Within ML-r²SCAN+U shifted to the HSE06 gap, CaHf4O8 (F-43m) is found to have a 589 nm absorption coefficient due to k-conserving transitions of 11 per μm.
Within ML-r²SCAN+rVV10 shifted to the HSE06 gap, Al3Sb3Si4 (R-3) is found to have a 589 nm absorption coefficient due to k-conserving transitions of 4 per μm.
Cl4CrNaO (C2/m) was studied in ML-r²SCAN+rVV10 shifted to the HSE06 gap, where its 589 nm absorption coefficient due to k-conserving transitions equals 6 per μm.
Within ML-r²SCAN shifted to the HSE06 gap, BiMg2O6P (P63mc) is found to have a 589 nm absorption coefficient due to k-conserving transitions of 0 per μm.
C6H13NTe2 (P1) was studied in ML-r²SCAN+rVV10 shifted to the HSE06 gap, where its 589 nm absorption coefficient due to k-conserving transitions equals 0 per μm.
Within ML-r²SCAN shifted to the HSE06 gap, As2Ca3N2Sn3 (P21/c) is found to have a 589 nm absorption coefficient due to k-conserving transitions of 20 per μm.
Within ML-r²SCAN+rVV10 shifted to the HSE06 gap, C4H16CoN11O3 (C2/c) is found to have a 589 nm absorption coefficient due to k-conserving transitions of 0 per μm.
Within ML-r²SCAN shifted to the HSE06 gap, MgNO12Sr5V3 (Cmcm) is found to have a 589 nm absorption coefficient due to k-conserving transitions of 0 per μm.
Within ML-r²SCAN shifted to the HSE06 gap, FeLiSe2Tl (P-1) is found to have a 589 nm absorption coefficient due to k-conserving transitions of 3 per μm.
Within ML-r²SCAN shifted to the HSE06 gap, InGa7O12 (P-1) is found to have a 589 nm absorption coefficient due to k-conserving transitions of 0 per μm.
Y3AlS6 (Cmc21) was studied in ML-r²SCAN+rVV10 shifted to the HSE06 gap, where its 589 nm absorption coefficient due to k-conserving transitions equals 0 per μm.
Within ML-r²SCAN+rVV10 shifted to the HSE06 gap, Br4LiRbZn (P21/m) is found to have a 589 nm absorption coefficient due to k-conserving transitions of 0 per μm.
AgInO5S (C2/c) was studied in ML-r²SCAN shifted to the HSE06 gap, where its 589 nm absorption coefficient due to k-conserving transitions equals 0 per μm.
Within ML-r²SCAN shifted to the HSE06 gap, S2SeZr (P21/m) is found to have a 589 nm absorption coefficient due to k-conserving transitions of 3 per μm.
Cl6KRb5 (C2/m) was studied in ML-r²SCAN+rVV10 shifted to the HSE06 gap, where its 589 nm absorption coefficient due to k-conserving transitions equals 0 per μm.
KTi2(AsO4)3 (R-3c) was studied in ML-r²SCAN shifted to the HSE06 gap, where its 589 nm absorption coefficient due to k-conserving transitions equals 0 per μm.
Au2Cl6Te (C2/m) was studied in ML-r²SCAN shifted to the HSE06 gap+SOC, where its 589 nm absorption coefficient due to k-conserving transitions equals 0 per μm.
GeO5Tm2 (P21/c) was studied in ML-r²SCAN shifted to the HSE06 gap, where its 589 nm absorption coefficient due to k-conserving transitions equals 0 per μm.
Within ML-r²SCAN+rVV10 shifted to the HSE06 gap, LaSI (Pnma) is found to have a 589 nm absorption coefficient due to k-conserving transitions of 0 per μm.
Mg3O5Zn2 (Cmc21) was studied in ML-r²SCAN shifted to the HSE06 gap, where its 589 nm absorption coefficient due to k-conserving transitions equals 0 per μm.
Within ML-r²SCAN shifted to the HSE06 gap, CaSb2O4 (P42/mbc) is found to have a 589 nm absorption coefficient due to k-conserving transitions of 0 per μm.
Within ML-r²SCAN+U shifted to the HSE06 gap, AsO5W (C2/c) is found to have a 589 nm absorption coefficient due to k-conserving transitions of 2 per μm.
Within ML-r²SCAN shifted to the HSE06 gap, CdF4Pb (R-3) is found to have a 589 nm absorption coefficient due to k-conserving transitions of 0 per μm.
Within ML-r²SCAN shifted to the HSE06 gap, O18Sc6TeW2 (Pa-3) is found to have a 589 nm absorption coefficient due to k-conserving transitions of 0 per μm.
O12Sm4Zr3 (P1) was studied in ML-r²SCAN shifted to the HSE06 gap, where its 589 nm absorption coefficient due to k-conserving transitions equals 0 per μm.
Within ML-r²SCAN shifted to the HSE06 gap, LaO11Sb3Ti (C2) is found to have a 589 nm absorption coefficient due to k-conserving transitions of 0 per μm.
Within ML-r²SCAN shifted to the HSE06 gap+SOC, HgBeTe2 (Pna21) is found to have a 589 nm absorption coefficient due to k-conserving transitions of 4 per μm.
In7CoI4Br8 (I4122) was studied in ML-r²SCAN+rVV10 shifted to the HSE06 gap, where its 589 nm absorption coefficient due to k-conserving transitions equals 0 per μm.
ZnRhF4 (P1) was studied in ML-r²SCAN shifted to the HSE06 gap, where its 589 nm absorption coefficient due to k-conserving transitions equals 0 per μm.
Within ML-r²SCAN+rVV10 shifted to the HSE06 gap, La6MoNaO12 (R-3) is found to have a 589 nm absorption coefficient due to k-conserving transitions of 0 per μm.
Within ML-r²SCAN+rVV10 shifted to the HSE06 gap, ReO3Br (P21/c) is found to have a 589 nm absorption coefficient due to k-conserving transitions of 0 per μm.
Within ML-r²SCAN+U shifted to the HSE06 gap, FeO6OsV (P42nm) is found to have a 589 nm absorption coefficient due to k-conserving transitions of 29 per μm.